Sr2TiV4Ni4Pd4 in C2 by ML-r2SCAN+rVV10 → energy of formation including the spin-orbit interaction -0.25 eV atom⁻¹
Br6Na2RbSb in R-3 by ML-r2SCAN+rVV10 → energy of formation including the spin-orbit interaction -1.36 eV atom⁻¹